Values estimated by a neural network for real and hypothetical materials (not first-principles results)

Calculations on HoTeTi (space group #129) with ML-r2SCAN meta-GGA yield a transverse elastic wave velocity vt of 2.29 km/s. With ML-r2SCAN meta-GGA, we obtain for Ca2LaRh2 (space group #36) a transverse elastic wave velocity vt of 1.78 km/s.